The following values are all machine-learning estimates of the named functional's results, rather than calculations or measurements. Some random noise has been added.

The ML-r2SCAN+rVV10 data give the interfacial work of separation (both surfaces relaxed, impurity retained by the one that binds it more strongly) for a film of Ru(0001) on C-ended ζ-Fe2N-type W2C(110) with a sheet density of 1.3e15 O atoms per cm² at the interface (remark: this method has passed no lab check, and failed one on pairs that react) as 1.86 J/m2.
The entry for the Au interstitial as a nearest neighbour of one Sr atom in place of a host Y atom in bixbyite Y2O3 records the ML-HSE06 defect-pair binding energy (all species neutral, positive for attraction) as 1.88 eV.
For the work of separation (relaxed, with the impurity staying on whichever surface gives the lower energy) of the NiAl(110)-on-Mo2C(111) (ζ-Fe2N structure) interface carrying 4.1e14 O atoms per square centimetre (remark: not checked against measurements), ML-r2SCAN yields 1.3 J/m2.
For the work of adhesion (energy per area to part the interface into relaxed surfaces, leaving the impurity where the energy is lower) for Pb(111) deposited over 0.43 ML of O on Hf-ended HfB2(0001) (aluminium diboride structure) (remark: not checked against measurements), the ML-r2SCAN value is 1.11 J/m2.
